* monoclinic MgMn7O8 in #8, neutral manganese vacancy, manganese chemical potential at its upper limit: ML-r2SCAN meta-GGA formation energy of the unrelaxed defect 3.57 eV